Surrogate-model predictions for possibly hypothetical materials (not first-principles results)

ML-r2SCAN predicts that Sc2Ni3Al2 (No. 166) has a solar absorptance at zero transmittance of 44 %.